Estimates, from a fitted model

Columns: ML-estimated minimum direct gap [eV]; ML-estimated band gap [eV]; ML-estimated electronic permittivity
BaLaAuSe3: 2.23 2.09 7.0
GaP0.9Bi0.1: 1.70 1.59 10
AgBaDySe3: 2.34 2.09 6.5
Cu3Ge4O12Sr: 2.99 2.38 4.6
AlC2H6SeBr3: 4.26 3.60 3.0
CrO5S: 2.40 2.37 3.6
Bi2Te2.09Se0.91: 0.21 0.24 27
Si0.0768P0.0192Ge0.882Sn0.022: 0.85 0.68 16
AgCaGdSe3: 2.33 2.11 7.0
CaNi3O12Sn4: 3.55 3.17 4.1
AgAsLi2: 0.84 0.90 13
Sn0.4Hg2.6Te2Cl2: 2.48 2.12 6.7
In6O7: 1.96 1.60 6.0
Ba2BrO3Sc: 5.07 4.87 3.9
AgAl3CaS6: 3.77 3.44 4.8
Ge7Te10: 0.89 0.91 15
O6Os2Si: 0.64 0.63 11
Ag2Ge2S8Zn3: 3.05 2.60 5.7
Sn0.96In0.04S: 1.26 1.09 14
tetragonal Cs5O3 (I4/m): 2.04 1.67 3.9